According to ML-HSE, Tl on N's site in TlCd(NO2)3 [R3] (remark: further charges may be stable) has an acceptor ionization energy (0/-) of 2.3 eV. At the ML-r2SCAN with HSE06 band edges level, a HfSi₂/3C-SiC(001) Schottky junction (remark: this method failed a lab check) shows an n-SBH of 0.4 eV. At the ML-r2SCAN+rVV10 level, Tl₂MgSnSe₄ [I4̄2m] shows an electron effective mass m* of 0.4 m_0. At the ML-r²SCAN level, crystalline Mo₃CeN₄/ZrO₂ (remark: a learned potential made the glass) shows a work of adhesion W_ad for rigid separation of 2.4 J m⁻². At the ML-HSE level, Sn₂SeS₃ [R3̄m] shows a predicted electronic band gap of 1.6 eV. At the ML-r2SCAN+rVV10 level, ZrIr₃(100) (Pm3̄m) deposited on Mg₂Sn(111) (Fm3̄m) (remark: this method failed a lab check) shows an interfacial work of separation of 3.0 J m⁻². At the ML-r2SCAN+U level, Mg₃Fe₈GaO₁₆ [Pm] (remark: without LO-TO splitting) shows a highest optical phonon frequency at Γ of 686 cm⁻¹. At the ML-r2SCAN+rVV10 level, HfIr₃(100) (Pm3̄m) deposited on LaYO₃(100) (Pnma) (remark: this method failed a lab check) shows an interfacial work of separation of 2.3 J m⁻². According to ML-r²SCAN, Cr-doped Cu at 700 K has a grain boundary segregation free energy of -0.3 eV. At the ML-r2SCAN+rVV10 level, amorphous Se64N32O4 at 2.349 g/cm³ (remark: a learned potential made the glass) shows a Young's modulus E of 28 GPa. According to ML-r2SCAN+rVV10, a (101̄1)-oriented La₄Y₃ScSe₈ surface [R3̄m] has an E_vac − E_F of 2.9 eV. According to ML-r2SCAN with HSE06 band edges, an YS/O-terminated diamond(110) Schottky junction (remark: this method failed a lab check) has an n-SBH of 3.7 eV. At the ML model of a dielectric-dependent hybrid+SOC level, the β-Ga₁.₂₅Al₀.₇₅O₃/β-Al₀.₇₅In₀.₅Ga₀.₇₅O₃ interface on β-Al₁.₂₅In₀.₂₅Ga₀.₅O₃(010) (remark: this method failed a lab check) shows a CBO (β-Al₀.₇₅In₀.₅Ga₀.₇₅O₃ relative to β-Al₀.₇₅Ga₁.₂₅O₃) of -0.9 eV. At the ML model of the study of a defect (r2SCAN+rVV10, against HSE06's band edges) level, copper in an interstitial position in GaAl₃Sb₂As₂ [C2] (remark: further charges may be stable) shows a defect formation enthalpy at mid-gap E_F under the growth conditions most favourable to the defect of 1.5 eV. At the ML-r²SCAN level, melt-quenched amorphous Si₀.₅₃Mg₀.₂₇Al₀.₂O₁.₆₃ (remark: a learned potential made the glass) shows a ΔE_f of -3.0 eV atom⁻¹. According to ML-HSE, a (102)-oriented YScB₂N₄ surface [P4₁] (from the bulk band edges) has an ionization energy of 5.1 eV. According to ML-HSE, Ba3Ga2PNO7 [P-3m1] has a predicted electronic band gap of 3.6 eV. According to ML-HSE, Nd₂ZnO₄ [C2/m] has an ε_∞ of 3.8. According to ML-r2SCAN with HSE06 band edges, potassium replacing barium in Ba(ClO₃)₂·H₂O [C2/c] (remark: further charges may be stable) has an acceptor ionization energy (0/-) of 1.8 eV. According to ML-r²SCAN, Zr₃In₃Al₂ [Cmcm] has a predicted electronic band gap of 0.0 eV. According to ML-r2SCAN with HSE06's shift, melt-quenched amorphous Mg₃₇S₄₂Se₂₁ (remark: a learned potential made the glass; this method failed a lab check) has a predicted Tauc optical gap of 3.1 eV. According to ML-HSE, titanium replacing aluminum in Ga₃AlAs₄ [P4̄3m] (remark: further charges may be stable) has a (+/0) defect level above the top of the valence band of 0.5 eV. According to ML-r2SCAN+rVV10 with HSE06 band edges, the FeAl₆(001) (Cmcm)/Ag₂BaGeS₄(001) (I4̄2m) contact (remark: this method failed a lab check) has an n-SBH of 0.7 eV. According to ML-r²SCAN, ZrSi2 on AlN(10-10) has an interface energy per unit area of 1.8 J m⁻². At the ML-r2SCAN with HSE06 band edges level, a Ti₂AlC/AlN(101̄0) Schottky junction (remark: this method failed a lab check) shows an n-SBH of 2.5 eV. According to ML-RPBE, a (101̄0)-oriented Cu₂TiAl surface [P6₃/mmc] has a DFT-RPBE adsorption energy E_ads of H of -0.6 eV. At the ML-r²SCAN level, DyCr₂Si₂C [P4/mmm] shows a free-carrier plasma frequency of 2.7 eV. According to ML-HSE, Cs₂FeH₅ [C2/m] has an ε_∞ of 3.0. According to ML-r²SCAN, a neutral Te vacancy in Ba4As2Te [I-42d] (Te-rich) has a ΔE_f of 4.6 eV. According to ML-r²SCAN, a (110)-oriented Mn₂ZnAl surface [Fm3̄m] has an E_vac − E_F of 4.5 eV. At the ML-r2SCAN+rVV10 with HSE06 band edges level, AlP(110) (F4̄3m) on a HfO₂(111̄) (P2₁/c) substrate shows a VBO (AlP relative to HfO₂) of 2.6 eV. At the ML-r2SCAN+rVV10 level, KSmTe₂ [R3̄m] shows a m_h* of 0.5 m_0.